Machine-learning estimates, not calculations

| crystal | functional | remark | work of separation W_sep [J m⁻²] |
|---|---|---|---|
| Pb(111)–AlN(11−20) interface | surrogate r2SCAN+rVV10 | this method failed its lab check | 0.68 |
| Zr(0001)–Sr2TiO4(001) interface | surrogate r2SCAN+rVV10 | this method failed a lab check: a work of adhesion's change between two substrates | 1.86 |
| I41md TaP(101) on Pnma SrIn2O4(001) | surrogate r2SCAN+rVV10 | this method failed a lab check: work of separation | 1.53 |
| Zn(10-10)/Ru(10-11) | surrogate r2SCAN+rVV10 | - | 4.3 |
| Ir4Si5(001)/LaOS(110) | surrogate r2SCAN+rVV10 | this method failed a lab check: work of separation | 1.62 |
| Pd16S7(110)/Ru2B3(10-10) | surrogate r2SCAN+rVV10 | - | 3.31 |
| Ta2N(0001)/BaMg2P2(0001) | surrogate r2SCAN+rVV10 | this method failed a lab check: work of separation | 2.25 |
| Pm-3m RuAl(110) on P-421m BaS3(100) | surrogate r2SCAN+rVV10 | this method failed a lab check: work of separation | 2.29 |
| HfSiS(001)/K2MgH4(001) | surrogate r2SCAN+rVV10 | this method failed a lab check: work of separation | 0.27 |
| cubic TaN(100)/TbN(100) | surrogate r2SCAN+rVV10 | this method failed a lab check: work of separation | 2.15 |
| LaCuO3(01-12)/MnSe(100) | surrogate r2SCAN+rVV10 | this method failed a lab check: work of separation | 2.24 |
| NbRu(101)/TiSe(10-10) | surrogate r2SCAN+rVV10 | - | 2.53 |
| Fd-3m YRh2(100) on Pnma MoO3(100) | surrogate r2SCAN+rVV10 | this method failed a lab check: work of separation | 3.09 |
| Pm-3m KMgF3(100) on F-43m CdS(100) | surrogate r2SCAN+rVV10 | - | 0.76 |
| LaRu2(111)/TbMg(111) | surrogate r2SCAN+rVV10 | - | 2.97 |
| Ag(001)–Sn-terminated SrSnO3(010) interface | surrogate r2SCAN+rVV10 | this method failed a lab check: a work of adhesion's change between two substrates | 1.24 |
| YPO4(100)/Cu2CdGeTe4(110) | surrogate r2SCAN+rVV10 | - | 0.54 |
| ScNi2(100)/Mg(10-11) | surrogate r2SCAN+rVV10 | - | 2.39 |
| R-3m B(01-12) on R-3c TeO3(01-12) | surrogate r2SCAN+rVV10 | - | 6.21 |
| WSi2(110)/RbYS2(0001) | surrogate r2SCAN+rVV10 | this method failed a lab check: work of separation | 0.34 |
| Ag(111)/Ca4Sb2O(001) | surrogate r2SCAN+rVV10 | this method failed a lab check: work of separation | 1.01 |
| ZrSi(111)/RbHoO2(10-14) | surrogate r2SCAN+rVV10 | this method failed a lab check: work of separation | 0.9 |
| TaAs2(20-1)/LaRh(010) | surrogate r2SCAN+rVV10 | - | 2.15 |
| P63/mmc NbSe2(0001) on Fd-3m YIr2(111) | surrogate r2SCAN+rVV10 | - | 2.39 |
| ScSe(100)/BaSrTi2O6(110) [perovskite (100)] | surrogate r2SCAN+rVV10 | this method failed a lab check: work of separation | 2.16 |
| P6/mmm MgB2(10-11) on P42/m PdS(001) | surrogate r2SCAN+rVV10 | this method failed a lab check: work of separation | 2.25 |
| Ag3Sn(001)/TiAl3(101) | surrogate r2SCAN+rVV10 | - | 2.37 |
| BaZnF4(010)/PbBi2S4(001) | surrogate r2SCAN+rVV10 | - | 0.31 |
| I4/m Zr5Te4(100) on Pnma YAlO3(100) | surrogate r2SCAN+rVV10 | this method failed a lab check: work of separation | 1.12 |
| P4/mmm NbIr(101) on C2/m In2Ge2O7(110) | surrogate r2SCAN+rVV10 | this method failed a lab check: work of separation | 2.38 |
| V(110)–W5Si3(101) interface | surrogate r2SCAN+rVV10 | this method has passed no lab check, and failed one on pairs that react | 5.06 |
| TiN(001)–Cu2O(111) interface | surrogate r2SCAN+rVV10 | this method failed a lab check: a work of adhesion's change between two substrates | 1.47 |